P63/mmc Ru(0001) on Pmmn CrSBr(001) by ML-r2SCAN+rVV10 with HSE06 band edges (remark: this method failed a lab check) → n-type Schottky barrier height 0.26 eV
hexagonal Co (0001) contact to tetragonal TlAlF4 (001) by ML-r2SCAN+rVV10 with HSE06 band edges (remark: this method failed a lab check) → n-type Schottky barrier height 2.36 eV
orthorhombic Co2Si (100) contact to hexagonal YCuO2 (11-22), fit 2 by ML-r2SCAN+rVV10 with HSE06 band edges (remark: this method failed a lab check) → n-type Schottky barrier height 2.19 eV
hexagonal Zr2InN (0001) contact to hexagonal Li3N (10-10) by ML-r2SCAN+rVV10 with HSE06 band edges (remark: this method failed a lab check) → n-type Schottky barrier height 0.15 eV
tetragonal TiAl3 (112) contact to cubic Rb2Se (110) by ML-r2SCAN+rVV10 with HSE06 band edges (remark: this method failed a lab check) → n-type Schottky barrier height 0.30 eV
orthorhombic ZrGe2 (001) contact to orthorhombic YFeO3 (001) by ML-r2SCAN+rVV10 with HSE06 band edges (remark: this method failed a lab check) → n-type Schottky barrier height 0.99 eV
P6/mmm LaCu2(10-10) on Fm-3m MgO(100) by ML-r2SCAN+rVV10 with HSE06 band edges (remark: this method failed a lab check) → n-type Schottky barrier height 2.98 eV
cubic ScSe (100) contact to cubic LaAlO3 (110), fit 2 by ML-r2SCAN+rVV10 with HSE06 band edges (remark: this method failed a lab check) → n-type Schottky barrier height 0.32 eV
cubic Ir3Ge7 (110) contact to monoclinic Y2SiO5 (10-1) by ML-r2SCAN+rVV10 with HSE06 band edges (remark: this method failed a lab check) → n-type Schottky barrier height 2.51 eV
hexagonal YSi2 (11-20) contact to rhombohedral TlBiS2 (10-14) by ML-r2SCAN+rVV10 with HSE06 band edges (remark: this method failed a lab check) → n-type Schottky barrier height -0.43 eV
Fd-3m Ti2C(100) on Fd-3m Y2Hf2O7(110), fit 2 by ML-r2SCAN+rVV10 with HSE06 band edges (remark: this method failed a lab check) → n-type Schottky barrier height 1.27 eV
P63/mmc Co(0001) on P-4m2 AlInAs2(112) [zincblende (110)], fit 2 by ML-r2SCAN+rVV10 with HSE06 band edges (remark: this method failed a lab check) → n-type Schottky barrier height 0.37 eV